Learned estimates of DFT results for real and hypothetical materials:

Crystal; Functional; Remark; Predicted optical band gap (Tauc) [eV]
a-Ge61Se12Te27; ML-r2SCAN with HSE06's shift; "a learned potential made the glass; this method failed a lab check"; 0.39